Estimates, from a fitted model

Columns: ML-estimated bulk modulus K [GPa]; ML-estimated formation enthalpy [eV/atom]; ML-estimated Debye temperature [kelvin]
N₅OP₂ | 31.6 -0.26 406
LaFe4W12 | 255 0.07 313
CdSr₃S₄ | 57 -2.0 290
BiSrS₂Cl | 41.7 -1.5 209
Ni2Cr3C0.68N0.32 | 226 -0.14 506
Ti₆FO | 152 -1.4 432
Co₀.₉₈Ba₀.₀₂O | 159 -1.3 477
Ti0.73V0.27 | 108 0.00 289